Estimates, from a fitted model

For each compound: ML-estimated thermal conductivity [W m⁻¹ K⁻¹]; ML-estimated volume per atom [Å³]; ML-estimated melting point [K]; ML-estimated formation enthalpy [eV/atom]; ML-estimated Debye temperature θ_D [K]
K₂CuBr₄ 1.0 31.6 660 -1.4 140
CuCaSe₂ 6.6 22.2 1200 -1.1 220
K₃H₂Br₅ 1.0 28.8 560 -1.4 170
Yb2Er2Lu2Mo6O21 3.0 12.12 1900 -2.9 440
Al₀.₆₅In₀.₃₅As 7.8 24.3 1400 -0.49 320
Ca0.28Yb0.72F2.26 1.9 13.81 1500 -4.1 360
Cd₂HgS₃ [Cc] 1.9 25.0 1400 -0.59 190
CuH₄N₄O₆ 2.0 10.55 420 -0.31 290
ScFeAs 4.6 15.85 1800 -0.9 380
Mg₄CdTe₅ 2.5 33.1 1300 -0.9 180
ErNb2BiS8 [I41/amd] 1.1 22.2 1400 -1.1 250
Tl₄BaGe₃O₉ 1.1 18.58 1100 -1.7 210
Be0.14Cd0.86Te 1.7 31.7 1200 -0.49 170
KMgPb 1.5 33.6 860 -0.27 170
Ba₀.₈₈K₀.₁₂Fe₂As₂ 2.5 20.7 1500 -0.60 290
RbInTe₂ 0.9 36.9 1000 -0.8 140
InSbTe₃ 0.52 31.4 800 -0.24 150
In₀.₀₃₅Cu₀.₅₅Si₀.₀₁₅Sn₀.₄ 39 17.35 880 -0.06 270
Er₂Yb₂Lu₂Si₆Te₂₁ 0.78 31.6 1200 -0.78 160
KCsS 0.9 35.8 1000 -1.3 160
Ca₁.₀₀₄Mg₀.₉₈₂Fe₀.₀₀₄₄Ni₀.₀₀₆₆Mn₀.₀₀₃C₂O₆ 5.8 10.58 1300 -2.4 580
MnNb₃Sb₆ 5.7 22.0 1500 -0.33 290
TbTi₂Br₃Cl₈ 0.70 29.3 550 -1.8 160
Na₃TaSe₄ 0.8 26.2 990 -1.1 160